{"formula": "FeRuF₆", "sg": "P1̄, No. 2", "case": "T/K = 300", "xc": "ML-r2SCAN+U", "percentage of the inverse lifetime of heat-carrying phonons due to four-phonon collisions": 11.1}
{"formula": "TlBS₃", "sg": "P2₁/c, No. 14", "case": "T/K = 300", "xc": "ML-r2SCAN+rVV10", "percentage of the inverse lifetime of heat-carrying phonons due to four-phonon collisions": 20.9}
{"formula": "SrLaAgTe₃", "sg": "Ibca, No. 73", "case": "T/K = 300", "xc": "ML-r2SCAN+rVV10", "percentage of the inverse lifetime of heat-carrying phonons due to four-phonon collisions": 11.0}
{"formula": "SmOF", "sg": "P4/nmm, No. 129", "case": "T/K = 300", "xc": "ML-r²SCAN", "percentage of the inverse lifetime of heat-carrying phonons due to four-phonon collisions": 10.7}
{"formula": "BaGeAl₂S₆", "sg": "P1, No. 1", "case": "T/K = 300", "xc": "ML-r²SCAN", "percentage of the inverse lifetime of heat-carrying phonons due to four-phonon collisions": 13.8}
{"formula": "Mg₂Nb₂SnO₈", "sg": "F222, No. 22", "case": "T/K = 300", "xc": "ML-r²SCAN", "percentage of the inverse lifetime of heat-carrying phonons due to four-phonon collisions": 11.3}
{"formula": "AgCuCdGeS₄", "sg": "I4̄, No. 82", "case": "T/K = 300", "xc": "ML-r²SCAN", "percentage of the inverse lifetime of heat-carrying phonons due to four-phonon collisions": 25.8}
{"formula": "In₃YO₆", "sg": "R3̄, No. 148", "case": "T/K = 300", "xc": "ML-r²SCAN", "percentage of the inverse lifetime of heat-carrying phonons due to four-phonon collisions": 3.46}
{"formula": "In2Y2As2O9", "sg": "Pbam", "case": "at 300 K", "xc": "ML-r²SCAN", "percentage of the inverse lifetime of heat-carrying phonons due to four-phonon collisions": 15.4}
{"formula": "ordered SrTe₀.₂Se₀.₈", "sg": "Immm, No. 71", "case": "T/K = 300", "xc": "ML-r2SCAN+rVV10", "percentage of the inverse lifetime of heat-carrying phonons due to four-phonon collisions": 12.7}
{"formula": "ZnIn₂Se₄", "sg": "Fd3̄m, No. 227", "case": "T/K = 300", "xc": "ML-r²SCAN", "percentage of the inverse lifetime of heat-carrying phonons due to four-phonon collisions": 8.4}
{"formula": "VBi7S7Cl5F7", "sg": "Pnma", "case": "at 300 K", "xc": "ML-r2SCAN+rVV10", "percentage of the inverse lifetime of heat-carrying phonons due to four-phonon collisions": 12.5}